Estimates, from a fitted model

Columns: ML-estimated bandgap [eV]; ML-estimated Debye temperature θ_D [kelvin]; ML-estimated polycrystalline Young's modulus [GPa]; ML-estimated bulk modulus [gigapascals]
Cd4As1.88P0.12I3 | 1.90 146 34 30.3
Al1 Bi1 O4 Rb2 | 3.37 250 59 46.3
O5 Ru1 Te1 | 1.09 448 170 124
GaSb0.02As0.98 | 1.32 342 110 73
Hg0.225Zn0.525In2.1Ag0.2Te4 | 0.92 167 39 29.8
Nd0.95Er0.05ClO | 4.68 319 110 87
SnSiTe3 | 0.73 149 30 25.8
Cd2 O9 S4 Sr3 | 3.74 312 69 59
K2TeS2.76O0.24 | 2.31 182 22 15.7
Cu1.96Nb0.04O | 2.32 184 25 113
KHgC3S3O3 | 3.31 175 18 13.0
SnAg2GeSe4 [I-42m] | 1.10 165 34 39.4
scandium(III) selenide | 1.52 297 80 56
AsO | 3.34 219 27 15.5
Cd1 Fe1 Se2 | 1.40 194 46 49.8
Ho3 O7 V1 | 2.57 419 180 143
Bi1 O3 Si1 | 3.26 341 100 72
Ba1 O21 P6 Sb2 | 4.76 409 78 46.8
As1 Na2 | 0.76 276 36 27.6
Ba2V0.92Ti0.08Si2O8 | 2.88 419 120 86
Gd1 Na1 P2 S6 | 2.87 245 41 34.9
Eu0.1Ba0.9Se | 2.77 201 57 42.7
Ca3B1.98Al0.02N4 | 3.89 517 110 91
La2Ga0.33Sb0.99Bi0.01S5 | 1.85 259 65 52